Estimates, from a fitted model

Hi all, just a reminder that the ML-estimated band gap of Rb2TeI5.46Cl0.54 is 1.5 electron volts.
The standard ML-estimated fundamental band gap of Sr2V2CoP2O13 is 1.81 electron-volts.
For PSI, the room-temperature ML-estimated fundamental gap is 2.78 electron volts.
Lab notebook, p. 12: KSrPSe4, ML-estimated band gap = 2.3 eV
Chapter 3 focuses on calcium chloride iodide, with an ML-estimated band gap of 6.27 eV.